Estimates, from a fitted model

Columns: ML-estimated characteristic Debye temperature [K]; ML-estimated thermal conductivity λ [W/(m K)]; ML-estimated T_m [kelvin]; ML-estimated heat of formation [eV per atom]
K3CsOs2O9 is 210 1.36 948 -1.6
LuGePd is 263 13.4 1849 -1.0
HoSc2 (space group P6_3/mmc, hexagonal) is 256 11.2 1629 -0.12
K2Cr3As2.97Ge0.03 is 216 3.52 1290 -0.40
Sr5GeMo2O13 is 388 1.42 1729 -2.8
S2SnPd is 240 2.83 1097 -0.50
BaS2Sb2 (space group I4/mmm, tetragonal) is 208 1.98 1213 -1.1
NaCa0.8Be0.2As is 319 1.79 1341 -0.9